Estimates for ideal, clean interfaces

Q: What does estimated r2SCAN+rVV10 give for a film of P6₃/mmc Ru (101̄1) on R3c LiNbO₃ (112̄0) (remark: this method failed a lab check: work of separation)?
A: The work of separation is 1.79 J/m².

Q: What does estimated r2SCAN+rVV10 give for a film of Fm3̄m ScS (100) on P4₂/mnm MoO₂ (100)?
A: The work of separation is 1.88 J/m².

Q: What does estimated r2SCAN+rVV10 give for a film of P6₃/mmc La (0001) on Cmcm SrSn (010)?
A: The work of separation is 0.98 J/m².

Task: estimate the estimated r2SCAN+rVV10 result for P63/mmc Lu(0001) on F-43m AlSb(110) (remark: this method failed a lab check: work of separation).
Answer: work of separation 2.1 J/m²

Task: estimate the estimated r2SCAN+rVV10 result for a film of Pnma LaRhO₃ (100) on R3̄m Ba₃As₂O₈ (011̄2).
Answer: work of separation 1.4 J/m²

Q: What does estimated r2SCAN+rVV10 give for a film of Fm3̄m Al (100) on P6₃/mcm Zr₅Al₃C (0001)?
A: The work of separation is 2.86 J/m².

Q: What does estimated r2SCAN+rVV10 give for a film of Pmn2₁ TaIrTe₄ (001) on Pm3̄m VTc (111)?
A: The work of separation is 1.81 J/m².

Q: What does estimated r2SCAN+rVV10 give for a film of Fdd2 Ag₂O₃ (010) on P6₃/mmc GaSe (0001)?
A: The work of separation is 0.66 J/m².

Task: estimate the estimated r2SCAN+rVV10 result for a film of P6₃/mmc Ru (101̄0) on P6̄2m TaN (112̄0).
Answer: work of separation 3.38 J/m²

Task: estimate the estimated r2SCAN+rVV10 result for Ca (111) on RuO₂ (110) (rutile structure) (remark: this method has passed no lab check, and failed one on pairs that react).
Answer: work of separation 4 J/m²

Task: estimate the estimated r2SCAN+rVV10 result for a film of Fm3̄m TiN (100) on R3̄m SrCeN₂ (101̄4) (remark: this method failed a lab check: work of separation).
Answer: work of separation 1.19 J/m²

Q: What does estimated r2SCAN+rVV10 give for a film of R3̄c TeO₃ (0001) on F4̄3m BAs (110)?
A: The work of separation is 3.26 J/m².

Q: What does estimated r2SCAN+rVV10 give for Ca (111) on YOF (0001) (rhombohedral oxyfluoride structure) (remark: this method failed a lab check: a work of adhesion's change between two substrates)?
A: The work of separation is 0.54 J/m².

Q: What does estimated r2SCAN+rVV10 give for a film of Pnma Pt₂Ge₃ (100) on I4/mcm CoSn₂ (101)?
A: The work of separation is 2.16 J/m².

Q: What does estimated r2SCAN+rVV10 give for a film of P6/mmm BaAg₅ (112̄1) on Pm3̄m TmMg (100)?
A: The work of separation is 2.18 J/m².

Q: What does estimated r2SCAN+rVV10 give for I4/mmm Ba2SnO4(001) on F-43m YNiBi(100)?
A: The work of separation is 0.78 J/m².

Task: estimate the estimated r2SCAN+rVV10 result for a film of Fd3̄m PrPt₂ (110) on Ia3̄ Gd₂O₃ (110) (remark: this method failed a lab check: work of separation).
Answer: work of separation 1.93 J/m²

Task: estimate the estimated r2SCAN+rVV10 result for a film of P4₂/nmc Nb₄O₅ (101) on Cmcm HfTe₅ (010).
Answer: work of separation 1.04 J/m²

Task: estimate the estimated r2SCAN+rVV10 result for a film of Aem2 Bi₂TeO₅ (100) on Fd3̄m Si (100).
Answer: work of separation 1.57 J/m²

Task: estimate the estimated r2SCAN+rVV10 result for a film of Fm3̄m YP (100) on Pbcn Mo₂C (101).
Answer: work of separation 2.23 J/m²

Q: What does estimated r2SCAN+rVV10 give for Pa-3 PtP2(100) on I41/a BaMoO4(001)?
A: The work of separation is 0.83 J/m².

Task: estimate the estimated r2SCAN+rVV10 result for a film of F4̄3m LiZnP (110) on P4̄m2 AlInAs₂ (112) [zincblende (110)].
Answer: work of separation 1.48 J/m²

Task: estimate the estimated r2SCAN+rVV10 result for a film of Pnma SrCO₃ (001) on P3̄m1 CaMg₂N₂ (0001).
Answer: work of separation 0.8 J/m²

Q: What does estimated r2SCAN+rVV10 give for a film of P6₃/mmc Hf₂S (0001) on R3̄m CuGaO₂ (112̄0) (remark: this method failed a lab check: work of separation)?
A: The work of separation is 3.14 J/m².

Q: What does estimated r2SCAN+rVV10 give for P6/mmm ZrB2(10-11) on F-43m CdTe(100) (remark: this method failed a lab check: work of separation)?
A: The work of separation is 1.7 J/m².

Q: What does estimated r2SCAN+rVV10 give for a film of I4/mcm TlInTe₂ (110) on I4̄2d CuInSe₂ (101)?
A: The work of separation is 0.45 J/m².

Task: estimate the estimated r2SCAN+rVV10 result for a film of P6₃/mcm Ti₅Si₃ (0001) on P6₃mc ZnS (0001)A (remark: this method failed a lab check: work of separation).
Answer: work of separation 2.55 J/m²

Task: estimate the estimated r2SCAN+rVV10 result for a film of F4̄3m BeSe (110) on I4/mmm BaO₂ (001).
Answer: work of separation 0.42 J/m²

Q: What does estimated r2SCAN+rVV10 give for a film of Im3̄m Mo (110) on Fd3̄m Si (111) (remark: this method failed a lab check: work of separation)?
A: The work of separation is 3.82 J/m².

Task: estimate the estimated r2SCAN+rVV10 result for a film of Pm3̄m LuMg (100) on Pm3̄m CoAl (100).
Answer: work of separation 4.41 J/m²

Q: What does estimated r2SCAN+rVV10 give for a film of P6₃/mmc Ru (101̄1) on I4̄2d SiO₂ (101) (remark: this method failed a lab check: work of separation)?
A: The work of separation is 2.25 J/m².

Task: estimate the estimated r2SCAN+rVV10 result for a film of P6₃/mmc Co (0001) on Fm3̄m ThSe (100).
Answer: work of separation 2.71 J/m²